Values estimated by a neural network for real and hypothetical materials

ML-r2SCAN run on ScZrIrAg (F-43m), (110) surface finished: direction-averaged surface stress (tensile positive) = 2.22 N/m
ML-r2SCAN run on monoclinic CaAlO(PO4) (P21/c, no. 14), (101) surface plane finished: direction-averaged surface stress (tensile positive) = 0.46 N/m
ML-r2SCAN run on orthorhombic tellurium disulfide (P212121, no. 19), (001) surface plane finished: direction-averaged surface stress (tensile positive) = 0.06 N/m
ML-r²SCAN+rVV10 run on cubic NiV2S4 (Fd-3m, no. 227), (111) surface plane finished: direction-averaged surface stress (tensile positive) = -0.32 N/m
ML-r2SCAN run on tetragonal La2IrAl8 (P4/mmm, no. 123), (113) surface plane finished: direction-averaged surface stress (tensile positive) = 0.97 N/m
ML-r2SCAN run on ZrMn2 (Fd-3m), (110) surface finished: direction-averaged surface stress (tensile positive) = 0.16 N/m
ML-r2SCAN run on Ti5P6SO28 (P63/m), (0001) surface finished: direction-averaged surface stress (tensile positive) = -0.09 N/m
ML-r2SCAN run on monoclinic CsNb(AsS4)2 (C2/m, no. 12), (11-2) surface plane finished: direction-averaged surface stress (tensile positive) = 0.08 N/m
ML-r2SCAN run on tetragonal zirconium germanate (I41/a, no. 88), (213) surface plane finished: direction-averaged surface stress (tensile positive) = 0.66 N/m
ML-r2SCAN run on tetragonal SrRh3P (P4/nmm, no. 129), (100) surface plane finished: direction-averaged surface stress (tensile positive) = 1.37 N/m
ML-r2SCAN run on tetragonal Na7Ca9SiP7O32 (P-4, no. 81), (110) surface plane finished: direction-averaged surface stress (tensile positive) = 0.12 N/m
ML-r²SCAN+rVV10 run on orthorhombic Sn2GeI6 (Fddd, no. 70), (111) surface plane finished: direction-averaged surface stress (tensile positive) = 0.04 N/m